Values estimated by a neural network

ML-r2SCAN+rVV10 with HSE06 band edges run on P3221 SiO2(10-10) on a P6322 BaAl2O4(0001) substrate finished: VBO (SiO2 relative to BaAl2O4) = -0.78 eV
ML-r2SCAN+rVV10 with HSE06 band edges run on I4/mcm Ba3SiO5(110) on I-42d CuInS2(110) finished: VBO (Ba3SiO5 relative to CuInS2) = -1.28 eV
ML-r2SCAN+rVV10 with HSE06 band edges run on Pm-3m Mg3NF3(100) on F-43m ScAuSn(100) finished: VBO (Mg3NF3 relative to ScAuSn) = -3.50 eV
ML-r2SCAN+rVV10 with HSE06 band edges run on Fm-3m CaSe(100) on a Cc Cu2GeSe3(010) substrate finished: VBO (CaSe relative to Cu2GeSe3) = -0.89 eV
ML-r2SCAN+rVV10 with HSE06 band edges run on P-421m BaS3(100) on Fd-3m MgIn2S4(100) finished: VBO (BaS3 relative to MgIn2S4) = 0.94 eV
ML-r2SCAN+rVV10 with HSE06 band edges run on Ia-3 Y2O3(110) on Amm2 BaTiO3(100), fit 2 finished: VBO (Y2O3 relative to BaTiO3) = -0.33 eV
ML-r2SCAN+rVV10 with HSE06 band edges run on Fm-3m SrF2(110) on a P-3m1 CaMg2Sb2(10-11) substrate finished: VBO (SrF2 relative to CaMg2Sb2) = -6.67 eV
ML-r2SCAN+rVV10 with HSE06 band edges run on Immm Na2PtO2(011) on a Fm-3m Mg2Si(111) substrate, lattice match 3 finished: VBO (Na2PtO2 relative to Mg2Si) = -2.13 eV
ML-r2SCAN+rVV10 with HSE06 band edges run on R-3m B6O(10-11) on P63/mmc BaNiO3(10-10) finished: VBO (B6O relative to BaNiO3) = 1.35 eV
ML-r2SCAN+rVV10 with HSE06 band edges run on Ia-3 Ho2O3(100) on Pnma CuSbS2(001) (remark: 4f levels left out) finished: VBO (Ho2O3 relative to CuSbS2) = -2.08 eV
ML-r2SCAN+rVV10 with HSE06 band edges run on P4/nmm LaCuOS(102) on a P-3m1 Mg3Sb2(10-11) substrate finished: VBO (LaCuOS relative to Mg3Sb2) = -1.13 eV
ML-r2SCAN+rVV10 with HSE06 band edges run on I41/amd LuVO4(100) on a Pnma NaMgF3(101) substrate finished: VBO (LuVO4 relative to NaMgF3) = 1.90 eV